Estimated by a model fitted to DFT

crystal	method	remark	work of separation [J/m²]
Ti9Se2(010)/Ir(111) stack	surrogate r2SCAN+rVV10	-	3.9
GaPO4(0001)/KLaTe2(0001) stack	surrogate r2SCAN+rVV10	-	0.9
CaCrO4(110)/t-HfO2(101) stack	surrogate r2SCAN+rVV10	-	1
W5Si3(101)/CoPt(101) stack	surrogate r2SCAN+rVV10	-	4.3
rhombohedral InSe(0001)/ZnSiO3(100) stack	surrogate r2SCAN+rVV10	-	0.4
PrMg(100)/Ca3WO6(010) stack	surrogate r2SCAN+rVV10	this method failed a lab check: work of separation	2
I41md TaAs(001) on Cmc21 WP2(010)	surrogate r2SCAN+rVV10	-	3.6
HfSi(210)/CaMoO4(001) stack	surrogate r2SCAN+rVV10	this method failed a lab check: work of separation	1.5
InGaAs2(112) [zincblende (110)]/WSe2(0001) stack	surrogate r2SCAN+rVV10	-	0.3
tetragonal YSi2(103)/SiGe(110) stack	surrogate r2SCAN+rVV10	this method failed a lab check: work of separation	1.7
Pnma Sb2S3(100) on Pm-3m PbTiO3(110)	surrogate r2SCAN+rVV10	-	0.7
CuAu3(110)/Be(0001) stack	surrogate r2SCAN+rVV10	-	2.8